Compound; Space group; Theory; Remark; Result
amorphous (Al2O3)0.661(HfO2)0.261(Nb2O5)0.078; -; ML-r2SCAN+rVV10; a learned potential made the glass; energy of formation ΔE_f -3.27 eV per atom
Sn1−xAux (x = 0.625)/Si1−xGex (x = 0.8125) interface on a (001) Si0.78125Ge0.21875 substrate; -; ML-HSE06 + SOC; this method failed a lab check; valence band lineup (Sn0.375Au0.625 measured from Si0.1875Ge0.8125) -0.06 eV
CdAlPSe; Pca21; ML-DFT (r2SCAN); -; ion-clamped dielectric constant (r²SCAN) 6.81
single-layer InSe contacted by Mo(111); -; ML-r2SCAN+rVV10; -; unrelaxed work of separation W_sep 4.24 J/m^2